compound & space group & functional & predicted band-gap energy [eV] \\
\hline
FeV3Nb4 & P63/mmc & ML-r²SCAN & 0.00 \\